La2CoMnGe4 (P-4m2)
functional: ML-DFT (r2SCAN)
B/G: 1.67

Y2LaCoSi2C (Cm)
functional: ML-DFT (r2SCAN)
density of states at the Fermi level: 0.401 per eV per atom